Machine-learning estimates, not calculations

| crystal | functional | work of separation [J/m²] |
|---|---|---|
| P-4m2 InGaP2(100) [zincblende (110)] on I-42d SiO2(100) | ML-r2SCAN+rVV10 | 1.42 |